{"compound": "SiCO₄", "space_group": "I-4", "method": "ML-HSE06", "electronic contribution to the dielectric constant": 2.31}
{"compound": "a-SrO", "method": "ML-r2SCAN with HSE06's shift", "remark": "a learned potential made the glass; this method failed a lab check", "predicted Eg (Tauc) [eV]": 3.63}
{"compound": "MgSe–Al₀.₃₇₅In₀.₆₂₅As heterointerface, pseudomorphic on GaSb(001)", "method": "ML-HSE06 + SOC", "remark": "this method failed a lab check", "conduction-band edge of In₀.₆₂₅Al₀.₃₇₅As above that of MgSe [eV]": -0.79}
{"compound": "phosphorene monolayer supported on graphite", "method": "ML-r2SCAN+rVV10 with HSE06 band edges", "remark": "this method failed a lab check", "Ec − EF at the interface [eV]": 0.74}
{"compound": "crystalline Ru₃Al on top of a-HfO₂", "method": "ML-r²SCAN", "remark": "a learned potential made the glass; this method failed a lab check", "Φm,eff [eV]": 4.39}
{"compound": "(0001) Cd₂BaAs₂ surface", "space_group": "P-3m1", "method": "ML-r2SCAN+rVV10", "γ_surf [J/m^2]": 0.65}
{"compound": "BAs(001)/MoAl₅ interface", "method": "ML-r²SCAN", "γ_int [J/m^2]": 1.18}
{"compound": "ZrLiCsCl₆", "space_group": "P-31c", "method": "ML-HSE06", "predicted Eg [eV]": 5.21}
{"compound": "SnMg₄Si", "space_group": "P4/mmm", "method": "ML-r²SCAN", "hole effective mass [mₑ]": 0.316}
{"compound": "(1 0 1) IrPdP surface", "space_group": "P4/nmm", "method": "ML-RPBE", "Ead of H using RPBE [eV]": -0.26}
{"compound": "6H-SiC(000-1)/TiPt₈ interface", "method": "ML-r²SCAN", "γ_int [J/m^2]": 0.10}
{"compound": "ScSnSe3", "space_group": "P-31m", "method": "ML-HSE06", "predicted Eg [eV]": 1.02}
{"compound": "AgCo2PS4", "space_group": "Pmn21", "system": "S vacancy, in the growth that favours it most", "method": "ML-r2SCAN with HSE06 band edges", "remark": "further charges may be stable", "energy of defect formation with the Fermi level at the gap centre [eV]": 1.51}
{"compound": "TiRaO₃", "space_group": "P4/m", "method": "ML-r²SCAN", "Tr(κL)/3 of the isotopically pure material at room temperature (BTE, r2SCAN functional) [W/m·K]": 3.7}
{"compound": "La₈Ca₄SrBa₂P₂₄", "space_group": "Cm", "system": "at T = 300 K", "method": "ML-r2SCAN+rVV10", "lattice thermal conductivity κl in the absence of isotopic disorder [W/m·K]": 2.55}
{"compound": "C₁₂H₇F₄I₂NO", "space_group": "P-1", "method": "ML-r2SCAN+rVV10", "hole effective mass [mₑ]": 6.2}